Surrogate-model predictions

Formula  Theory  Remark  Work of separation [J/m²]
Ti(0001) (P63/mmc) grown on HfO2(10-1) (P21/c)  estimated r2SCAN+rVV10  this method failed a lab check: work of separation  2.4
NbAs(101) (I41md) grown on ZrS2(0001) (P-3m1)  estimated r2SCAN+rVV10  this method failed a lab check: work of separation  0.6
Fm-3m RbCl(110) on F-43m AlAs(110)  estimated r2SCAN+rVV10  -  0.3
ZnTe(110) (F-43m) grown on CaBr2(110) (Pnnm)  estimated r2SCAN+rVV10  -  0.3